Formula	Symmetry	Case	Theory	Remark	Result
NaNiP3O9	R3	-	ML-r2SCAN+U	-	me* 32 m_0
Pb₂HgV₂O₄F₆·2H₂O	P2₁/c	(1 0 0) face, from the bulk band edges	ML-HSE06	-	ionization energy 7.62 eV
BaF₆Ge	Fm3̄m	(1 0 0) face	ML-r2SCAN+U+rVV10	-	ionization energy 9.47 eV
O₇Se₂Tl₂	C2/c	-	ML-PBE0	-	ε_inf 3.12
amorphous Si73Zn27 oxide	-	-	ML-r2SCAN	a learned potential made the glass	static k value 5.34
orthorhombic Bi₂O₅Si	Cmc2₁	-	ML-r2SCAN	-	average linear thermal expansion coefficient at 300 K 8.7 ppm/K
amorphous Ta₀.₄₉Ge₀.₃₁Ti₀.₂Ox	-	-	ML-r2SCAN	a learned potential made the glass	static k value 14.5
C₃GaLi₂N₇Sr₂	C2/c	-	ML-DD-RSH-CAM with spin-orbit coupling	-	predicted band-gap energy 5.80 eV
CdS₀.₂₅Te₀.₇₅/CdTe heterojunction on a (001) CdS₀.₂₅Te₀.₇₅ substrate	-	-	ML-HSE06 with spin–orbit coupling	this method failed a lab check	conduction band lineup (CdTe measured from CdS₀.₂₅Te₀.₇₅) 0.29 eV
Dy₂O₅Ti	C2/m	-	ML-r2SCAN+rVV10	4f levels left out	predicted band-gap energy 3.45 eV
amorphous Hf₀.₅₅La₀.₂₇Ti₀.₁₂Si₀.₀₆Ox	-	-	ML-r2SCAN	a learned potential made the glass	static k value 20.3
H₂Sr	Pnma	(2 0 1) face	ML-r2SCAN	-	surface formation energy 0.54 J m-2
monolayer PtSe2 on NiAl(110)	-	-	ML-r2SCAN+rVV10 with HSE06 band edges	this method failed a lab check	n-type Schottky barrier height 1.02 eV
WSSe monolayer (S side down) in contact with Ir(110)	-	-	ML-r2SCAN+rVV10	-	work of adhesion W_adh for rigid separation 1.72 J m-2
GdKO₆RaW	F4̄3m	-	ML-HSE06	-	predicted band-gap energy 3.86 eV
amorphous Ni68B11Ti15Zr6	-	-	ML-r2SCAN	a learned potential made the glass; the modulus is about 15% above a fully relaxed glass's	Young's modulus E 130 GPa
ErNiSc	Cmcm	-	ML-r2SCAN	-	B0 71 GPa
amorphous SiO2/HfO2 with an oxide layer of 75% Ra and 25% U	-	-	ML-r2SCAN	a learned potential made the glass; this method failed a lab check; the HfO2 is largely crystalline	Vt shift -0.772 V
CrS₄ScZn	Imma	-	ML-r2SCANh	-	ε_inf 6.85
SbSi₃Sn₂	Im3̄	(1 1 0) face	ML-r2SCAN+rVV10	-	electron work function 4.52 eV
hexagonal Al₄C₄Si	-	hydrogen in an interstitial position	an ML model of the study of a defect (r2SCAN, against HSE06's band edges)	further charges may be stable	defect formation energy for a midgap Fermi level, minimized over the allowed atomic chemical potentials 1.18 eV
Ag₁₀Ga₃In₂La₅Te₂₀	I4̄2m	(1 0 3) face, from the bulk band edges	ML-HSE06	-	ionization energy 5.11 eV
GaN/a-Ca₀.₇Ge₀.₃O₁.₃ interface	-	-	ML-r2SCAN with hybrid band edges	a learned potential made the glass; this method failed a lab check	CBO (Ca₀.₇Ge₀.₃O₁.₃ relative to GaN) 1.28 eV
amorphous Te₀.₅₃Ta₀.₄₇Ox	-	-	ML-r2SCAN+rVV10	a learned potential made the glass	density 6.44 g/cc
Cd₃NiO₈Zn₄	C2/m	-	ML-r2SCAN+U	-	rigidity modulus 57 GPa
Al₀.₃₁₂₅Ga₀.₆₈₇₅As/In₀.₁₈₇₅Al₀.₈₁₂₅P heterojunction on a (001) AlAs substrate	-	-	ML-HSE06 with spin–orbit coupling	this method failed a lab check	valence band lineup (Al₀.₃₁₂₅Ga₀.₆₈₇₅As measured from In₀.₁₈₇₅Al₀.₈₁₂₅P) 0.66 eV
Al0.3125Ga0.6875Sb/In0.5625Ga0.4375P0.375Sb0.625 on InAs(110)	-	-	ML-HSE06 with spin–orbit coupling	this method failed a lab check	valence band lineup (Al₀.₃₁₂₅Ga₀.₆₈₇₅Sb measured from In₀.₅₆₂₅Ga₀.₄₃₇₅P₀.₃₇₅Sb₀.₆₂₅) 0.13 eV
Ru₂Sr	Imma	(0 1 1) face	ML-r2SCAN	-	electron work function 2.18 eV
Li(110) [Im3̄m] grown on VS₄(111̄) [C2/c]	-	-	ML-r2SCAN+rVV10	this method failed a lab check	work of separation W_sep 2.06 J m-2
MoN/β-Ga₂O₃(100) interface	-	-	ML-r2SCAN with HSE06 band edges	this method failed a lab check	n-type Schottky barrier height 0.48 eV
ZrN(100) [Fm3̄m] grown on Pr₂O₂S(011̄1) [P3̄m1]	-	-	ML-r2SCAN+rVV10	this method failed a lab check	work of separation W_sep 1.04 J m-2
AcNpO₅	R3̄	-	ML-r2SCAN+rVV10	-	B0 80 GPa